| crystal | functional | remark | conduction band discontinuity ΔEc (positive if higher in the second layer) [eV] |
|---|---|---|---|
| GaPSb (12.5% Sb)/In₀.₅Ga₀.₅As₀.₈₇₅Sb₀.₁₂₅ heterojunction, (001) orientation, at the in-plane lattice constant of GaAs₀.₆₂₅Sb₀.₃₇₅ | ML-HSE06+SOC | this method failed a lab check | -0.4 |
| HgZnS (37.5% Hg)/ZnMgS (12.5% Zn) heterojunction, (001) orientation, at the in-plane lattice constant of InP | ML-HSE06+SOC | this method failed a lab check | 1.4 |
| In₀.₂₅Al₀.₃₁₂₅Ga₀.₄₃₇₅As₀.₆₈₇₅Sb₀.₃₁₂₅/SiGe (59.375% Ge) heterojunction, (001) orientation, at the in-plane lattice constant of GaAs₀.₃₁₂₅Sb₀.₆₈₇₅ | ML-HSE06+SOC | this method failed a lab check | -0.4 |
| GaAs/In₀.₅Al₀.₁₂₅Ga₀.₃₇₅As₀.₈₁₂₅P₀.₁₈₇₅ heterojunction, (001) orientation, at the in-plane lattice constant of In₀.₁₂₅Al₀.₈₇₅As | ML-HSE06+SOC | this method failed a lab check | -0.1 |